Surrogate-model predictions for possibly hypothetical materials:

[ML-r2SCAN+rVV10] C4H4ICsN2O3 (space group P2_1/c), (111)-oriented surface, from the bulk band edges: ionization energy = 5.92 eV
[ML-HSE06 hybrid DFT] Ga1 Se6 Y3 (space group Cmc2_1), (310)-oriented surface, from the bulk band edges: ionization energy = 6.12 eV